Approximate values from a learned model for real and hypothetical materials (not calculations)

crystal & theory & remark & Φ_Bn [eV] \\
\hline
Cu(100) [Fm-3m] deposited on NdBO3(100) [Pnma] & ML-r2SCAN+rVV10 with HSE06 band edges & this method failed a lab check; 4f levels left out & 2.75 \\
P6/mmm YSi2(10-10) on Cmc21 Si2N2O(110) & ML-r2SCAN+rVV10 with HSE06 band edges & this method failed a lab check & 3.88 \\
HfSiS(001) [P4/nmm] deposited on Bi2O2S(110) [Pnnm], fit 3 & ML-r2SCAN+rVV10 with HSE06 band edges & this method failed a lab check & 0.43 \\
R-3m HgIn(10-14) on C2/c BiO2(100) & ML-r2SCAN+rVV10 with HSE06 band edges & this method failed a lab check & 0.30 \\
P6/mmm TaB2(0001) on Pna21 CdP2(010), fit 3 & ML-r2SCAN+rVV10 with HSE06 band edges & this method failed a lab check & 1.19 \\
Zr2Ni(110) [I4/mcm] deposited on AlN(11-20) [P6_3mc], fit 2 & ML-r2SCAN+rVV10 with HSE06 band edges & this method failed a lab check & 2.51 \\
Nb(110) [Im-3m] deposited on TmOI(001) [P4/nmm] & ML-r2SCAN+rVV10 with HSE06 band edges & this method failed a lab check; 4f levels left out & 0.80 \\
Ir(110) [Fm-3m] deposited on BaZrO3(100) [Pm-3m] & ML-r2SCAN+rVV10 with HSE06 band edges & this method failed a lab check & 2.01 \\
CoSn2(110) [I4/mcm] deposited on Ag2MoO4(111) [Fd-3m] & ML-r2SCAN+rVV10 with HSE06 band edges & this method failed a lab check & 1.64 \\
LaSb(100) [Fm-3m] deposited on FeAs2(010) [Pnnm] & ML-r2SCAN+rVV10 with HSE06 band edges & this method failed a lab check & 0.40 \\
Pd(100) [Fm-3m] deposited on Ca2GeO4(010) [Pnma] & ML-r2SCAN+rVV10 with HSE06 band edges & this method failed a lab check & 2.03 \\
Ni3B(001) [Pnma] deposited on BaB2Se6(001) [Cmce] & ML-r2SCAN+rVV10 with HSE06 band edges & this method failed a lab check & 1.39 \\
Cu6Sn5(100) [C2/c] deposited on SnO(001) [P4/nmm] & ML-r2SCAN+rVV10 with HSE06 band edges & this method failed a lab check & -0.21 \\
W(110) [Im-3m] deposited on SrCO3(001) [Pnma], fit 2 & ML-r2SCAN+rVV10 with HSE06 band edges & this method failed a lab check & 2.17 \\
P4/mmm MnPt(110) on Pnma BiF3(101) & ML-r2SCAN+rVV10 with HSE06 band edges & this method failed a lab check & 1.67 \\
I-42m V3S(101) on P42/nmc HfO2(001) & ML-r2SCAN+rVV10 with HSE06 band edges & this method failed a lab check & 1.58 \\